Estimates for ideal, clean interfaces

ML-predicted r²SCAN+rVV10 run on Cmcm ZrSi(001) on Pnnm FeAs2(010) (remark: this method failed a lab check: work of separation) finished: W_sep = 1.89 J/m^2
ML-predicted r²SCAN+rVV10 run on trigonal IrGe4(10-11)/cubic Sc3InN(100) interface finished: W_sep = 2.62 J/m^2